Formula & Space group & System & Functional & Remark & Result \\
\hline
Br$_{5}$CdTl$_{3}$ & P2$_{1}$2$_{1}$2$_{1}$ & - & ML-r²SCAN+rVV10 & - & c-axis electron effective mass 1.1 m_e \\
AlBr$_{3}$Cs & C2/m & - & ML-r²SCAN+U+rVV10 & - & ∂E$_{g}$/∂p -2 meV/GPa \\
TaRuNiPt & Pmmm & - & ML-r2SCAN & probably metallic, and in good metals electrons carry most of the heat & minimum lattice contribution to the thermal conductivity 1.1 W m-1 K-1 \\
In$_{2}$LaZn & I4/mmm & - & ML-r2SCAN & - & interband imaginary permittivity ε″ at 0.5 eV 56 \\
LaMo$_{2}$O$_{8}$Rb & C2/m & - & ML-r2SCAN & - & phonon cutoff frequency 963 cm⁻¹ \\
MnNi$_{2}$Pt$_{2}$Ru$_{2}$Zn & P$\bar{4}$m2 & - & ML-r2SCAN & - & single-crystal elastic constant C13 181 GPa \\
IrLiO$_{6}$Sr$_{2}$ & P1 & - & ML-r2SCAN & - & interband imaginary permittivity ε″ at 5 eV 1.7 \\
AgCa$_{2}$Te & Pccn & neutral V$_\text{Ag}$ center & ML-r²SCAN+rVV10 & - & vacancy-induced change in total magnetic moment 0.00 μB \\
BaFeSi2O6 & C2/c & - & ML-r²SCAN+U & - & logarithmic volume derivative of the magnetic moment 0.0 \\
I4/mmm NbPd3(001) on I-42m Cu2CdGeSe4(001) & - & - & ML-r²SCAN+rVV10 & - & interfacial dipole shift 0.0 eV \\
AcAgO$_{8}$S$_{2}$ & P$\bar{1}$ & - & ML-r2SCAN & - & incompressibility K 54 GPa \\
Cu$_{2}$GeS$_{3}$SeZn & Cm & Cl$_\text{i}$ center & ML-r²SCAN, against HSE06's band edges & - & energy separation between the deepest defect level and the nearest band edge 0.6 eV \\